Machine-learning estimates, not calculations

We ran ML-predicted r2SCAN+rVV10 on I41/a SrMoO4(001) on Pmc21 AlInN2(010) [wurtzite (10-10)] and found that its work of separation is 0.91 J/m^2.
When the orthorhombic SrHfO3 (010)/tetragonal HfO2 (001) interface is calculated with ML-predicted r2SCAN+rVV10, the work of separation is 1.93 J/m^2.
We ran ML-predicted r2SCAN+rVV10 on P6/mmm SrPd5(10-10) on P-3m1 HfTe2(0001) and found that its work of separation is 1.3 J/m^2.
When the CsCl-type NdCd (111)/TiSi2 (001) (Fddd) interface is calculated with ML-predicted r2SCAN+rVV10, the work of separation is 2.4 J/m^2.